Learned estimates of DFT results (not simulated directly)

Calculations on NaInHg2Se4 (Fdd2) with ML-DFT-r2SCAN yield a mh* of 0.87 m_0. Calculations on Co8RuS7O24 (Pmm2) with ML-r2SCAN+rVV10 yield a mh* of 9.2 m_0. Calculations on HgMnTe3O12 (P21/m) with ML-r2SCAN+U yield a mh* of 9.1 m_0. Calculations on ScPS (Pnma) with ML-DFT-r2SCAN yield a mh* of 0.67 m_0. Calculations on Sr3SeS2 (C2/c) with ML-r2SCAN+rVV10 yield a mh* of 0.92 m_0. Calculations on La7BiInAl7O24 (P1) with ML-DFT-r2SCAN yield a mh* of 3.4 m_0. Calculations on monoclinic double perovskite La2MgHfO6 with ML-DFT-r2SCAN yield a mh* of 2.96 m_0. With ML-r2SCAN+rVV10, we obtain for NaAlSn5 (P1) a mh* of 0.311 m_0. With ML-DFT-r2SCAN, we obtain for AgCuB2Se4 (I-4) a mh* of 0.83 m_0. With an ML model of a calculation of effective masses (r2SCAN on HSE06's structure, without spin-orbit coupling), we obtain for BeBCN3 (P63/m) a direction-averaged hole mass of 1.22 m_0. Calculations on NiZrSnO6 (Pna21) with ML-r2SCAN+U+rVV10 yield a mh* of 4.0 m_0. Calculations on K4ZnF6 (R-3c) with ML-DFT-r2SCAN yield a mh* of 25.6 m_0.